Rough figures, taken from calculations and perturbed at random

approximate HSE06 predicts that an oxygen interstitial beside an oxygen atom at an interstitial site in monoclinic HfO2 (remark: O_i–O_i(0) is lower with its parts further apart) has a binding energy in the neutral charge state of -0.35 eV.